1. Al0.0625Ga0.9375As0.5625Sb0.4375/Al0.625In0.375As heterojunction grown on GaSb(001): ML-HSE06 + SOC (remark: this method failed a lab check) conduction-band offset (In0.375Al0.625As minus Al0.0625Ga0.9375As0.5625Sb0.4375) 0.31 eV